Rough figures, taken from calculations and perturbed at random.

Applied to Cl_{i} migration in α-quartz germanium dioxide (No. 152, q = -1), approximate DFT-r2SCAN gives the energy barrier for migration along [0 0 1] as 0.3 eV.
According to approximate DFT-r2SCAN, the (−/2+) CTL above the VBM for a pair made of a substitutional Sn impurity at the Ga site and a vacant Zn site in IGZO (No. 10, ordered arrangement of the alloy atoms) (remark: the host may rearrange around Sn_Ga–v_Zn(+2); a lower state of Sn_Ga–v_Zn(+2) may be missing) equals -0.09 eV.
Evaluating the valence-band edge of β-AlGaO3 above that of β-Al0.25Ga1.75O3 for β-AlGaO3/β-Al0.25Ga1.75O3 on β-Al1.5In0.25Ga0.25O3(010) (remark: this method failed a lab check: barrier for holes) with approximate dielectric-dependent hybrid + spin-orbit coupling gives about -0.13 eV.
With the approximate r2SCAN+rVV10 with HSE06 band edges functional, the conduction-band edge of WSe2 above that of GaSe for a vertical WSe2/GaSe heterostructure of monolayers works out to -0.4 eV.
Our approximate r2SCAN+rVV10 estimate of the unrelaxed work of separation W_sep for the TiN(100)/ML ZrSe3 junction (remark: the sheet didn't stay whole) is 1.54 J/m^2.
For Ni_{i} migration in wurtzite gallium nitride (No. 186, q = 0), we find the approximate DFT-r2SCAN upper bound on the 3D migration barrier to be 2.11 eV.
